ML estimates for known or invented materials:

Q: What does ML-r2SCAN meta-GGA give for tetragonal Sc3GaIrS3 (P4mm)?
A: The product of bulk resistivity and mean free path (ρ_0λ) along the optimal axis is 16.3 ×10⁻¹⁶ Ω m².

Task: estimate the ML-r2SCAN meta-GGA result for monoclinic EuCo3As2 (C2/m).
Answer: product of bulk resistivity and mean free path (ρ_0λ) along the optimal axis 18.8 ×10⁻¹⁶ Ω m²

Q: What does ML-r2SCAN meta-GGA give for orthorhombic LuPdGe (Imm2)?
A: The product of bulk resistivity and mean free path (ρ_0λ) along the optimal axis is 15.8 ×10⁻¹⁶ Ω m².

Q: What does ML-r2SCAN meta-GGA give for tetragonal Ta4PdSi (P4/mcc)?
A: The product of bulk resistivity and mean free path (ρ_0λ) along the optimal axis is 14.0 ×10⁻¹⁶ Ω m².